# Predictions of a model fitted to DFT for possibly hypothetical materials

When PrAs$_2$O$_9$I (No. 57) is calculated with ML-DFT-HSE06 (remark: 4f levels left out), the predicted energy gap is 4.69 eV.
We ran ML-DFT-HSE06 on Hf$_{15}$RhY$_{16}$O$_{56}$ (No. 166) and found that its predicted energy gap is 2.07 eV.
When SnF$_2$ (No. 12) is calculated with ML-DFT-HSE06, the predicted energy gap is 4.11 eV.
When RbYbS$_2$O$_8$ (No. 13) is calculated with an ML model of an optimally tuned hybrid, the predicted energy gap is 5.97 eV.
When SnHgTlKTe$_4$ (No. 23) is calculated with ML-DFT-HSE06, the predicted energy gap is 1.24 eV.
We ran ML-DFT-HSE06 on CuLiSiSe$_3$ (No. 136) and found that its predicted energy gap is 2.39 eV.
When DyCsSe$_2$ (No. 166) is calculated with ML-DD-r2SCANH with spin-orbit coupling (remark: 4f levels left out), the predicted energy gap is 3.09 eV.
When Ra2CdS3 (P-3m1) is calculated with ML-DFT-HSE06, the predicted energy gap is 2.72 eV.
We ran ML-GW (G₀W₀@r2SCAN) on Bi$_2$CuNp$_3$Li$_3$S$_9$ (No. 2) and found that its predicted energy gap is 1.17 eV.
We ran ML-HSE06+D3 on Sn$_2$InZn$_2$Sb$_3$As$_8$ (No. 38) and found that its predicted energy gap is 0.00 eV.
When Al$_2$Pa$_3$Rb$_5$Cl$_{26}$ (No. 9) is calculated with ML-DD-RSH-CAM with spin-orbit coupling, the predicted energy gap is 6.15 eV.
We ran ML-GW (G₀W₀@r2SCAN) on Al$_4$C$_2$OS (No. 173) and found that its predicted energy gap is 3.61 eV.